Machine-learning estimates, not calculations

Compound, Theory, Remark, Work of separation [J/m²]
Au(110) [Fm-3m]/Ti3Al(10-10) [P6_3/mmc] interface, ML-r2SCAN+rVV10, -, 3.87
Pnnm NiSb2(010) on I-42d CuInS2(103), ML-r2SCAN+rVV10, this method failed a lab check: work of separation, 0.97
NaF(100) [Fm-3m]/PrN(100) [Fm-3m] interface, ML-r2SCAN+rVV10, -, 0.39
ZrMo2(100) [Fd-3m]/ZrB12(110) [Fm-3m] interface, ML-r2SCAN+rVV10, -, 4.98
NaTaO3(120)/Co(0001) interface, ML-r2SCAN+rVV10, this method failed a lab check: a work of adhesion's change between two substrates, 1.08
Ni(001) on CaSnO3(001) (orthorhombic perovskite structure), ML-r2SCAN+rVV10, this method failed a lab check: a work of adhesion's change between two substrates, 2.19
Ti5Si3(0001) [P6_3/mcm]/DyH2(111) [Fm-3m] interface, ML-r2SCAN+rVV10, -, 2.22
Mo-terminated Mo3Si(001)/RuAl(110) interface, ML-r2SCAN+rVV10, "this method has passed no lab check, and failed one on pairs that react", 3.9
Pm-3m FeNi3(110) on P42/nmc HfO2(100), ML-r2SCAN+rVV10, this method failed a lab check: work of separation, 2.53
Pt(100) [Fm-3m]/GdInO3(10-10) [P6_3cm] interface, ML-r2SCAN+rVV10, this method failed a lab check: work of separation, 2.08
Ti(0001) [P6_3/mmc]/ZnWO4(010) [P2/c] interface, ML-r2SCAN+rVV10, this method failed a lab check: work of separation, 3.29
P6/mmm TiB2(10-11) on P63/mmc BaAgSb(11-20), ML-r2SCAN+rVV10, this method failed a lab check: work of separation, 1.59
HfIr3(110) [Pm-3m]/CaIr2P2(10-10) [P3_221] interface, ML-r2SCAN+rVV10, this method failed a lab check: work of separation, 3.3
Pd3Sn(100) [Pm-3m]/Er(10-10) [P6_3/mmc] interface, ML-r2SCAN+rVV10, -, 4.14
ZrRu(110) [Pm-3m]/YAlO3(001) [Pnma] interface, ML-r2SCAN+rVV10, this method failed a lab check: work of separation, 1.92
ZrTe2(0001) [P-3m1]/Ti2GaN(0001) [P6_3/mmc] interface, ML-r2SCAN+rVV10, -, 1.97
Ti2N(110) [P4_2/mnm]/LaNbO4(010) [C2/c] interface, ML-r2SCAN+rVV10, this method failed a lab check: work of separation, 1.88
R-3m SrCN2(01-12) on Pnma GdScO3(001), ML-r2SCAN+rVV10, -, 1.44
Nb(110) [Im-3m]/ZnSnF6(01-12) [R-3] interface, ML-r2SCAN+rVV10, this method failed a lab check: work of separation, 2.44
InP(110) [F-43m]/Pr2O3(110) [Ia-3] interface, ML-r2SCAN+rVV10, -, 1.28
HfZrO4(102) [P2_1] [ferroelectric hafnia (210)]/MgGeN2(010) [Pna2_1] interface, ML-r2SCAN+rVV10, -, 1.87
Ir3Si(001) [I4/mcm]/Nb3Te4(10-10) [P6_3/m] interface, ML-r2SCAN+rVV10, -, 2.42
Hf(10-11) [P6_3/mmc]/TcP3(100) [Pnma] interface, ML-r2SCAN+rVV10, this method failed a lab check: work of separation, 3.91
RhSi(110) [P2_13]/MgV2O6(001) [C2/m] interface, ML-r2SCAN+rVV10, this method failed a lab check: work of separation, 0.84